In place of calculations or measurements, all entries below give a machine-learned model's estimate of what the named method would yield. Some random noise has been added.

What does ML-estimated HSE06 give for the binding energy (positive if they attract) (between neutral defects) of a substitutional sulfur impurity next to a zirconium interstitial in Ge? 2.33 eV.
Note on one Al atom in an interstitial position held at a complex of one vacancy and three Mg on adjoining lattice sites in diamond cubic Si (Fd-3m): sequential binding energy (energy with which the preformed neutral cluster holds one further neutral interstitial) with ML-estimated HSE06 is 3.41 eV.
Entry for a defect pair of Bi replacing Ge and N replacing Si in zinc-blende Si0.5Ge0.5 (an ordered alloy): ML-estimated HSE06 Eb (energy released on pairing) for neutral defects = 1.4 eV.
What does ML-estimated HSE06 give for the total binding energy (energy released on assembling the neutral cluster from isolated neutral defects) of the dopant-decorated vacancy TeP3V in α-germanium? 6.5 eV.
Going by ML-estimated HSE06, the binding energy (positive if they attract) (between neutral defects) for the $\mathrm{Sc_{Si}}$–$\mathrm{Br_{Si}}$ center in silicon-I should be 2.9 eV.
At the ML-estimated HSE06 level, the interstitial binding energy (relative to the existing neutral cluster and a distant neutral interstitial, positive if bound) for Ge containing Ta at an interstitial site attached to the vacancy-dopant cluster Sn2V is 2.4 eV.
Note on a N interstitial next to a Mo interstitial in germanium: association energy (isolated defects minus complex) for neutral pair from neutral constituents with ML-estimated HSE06 is about 2.5 eV.
